Values estimated by a neural network for possibly hypothetical materials (not first-principles results)

With ML-MS2, we obtain for HfTaMo2S2 in P4mm a bulk modulus K of 111 GPa.

Calculations on ScMgAg in P-62m with ML-r²SCAN yield a plasma frequency ω_p of 3.74 eV.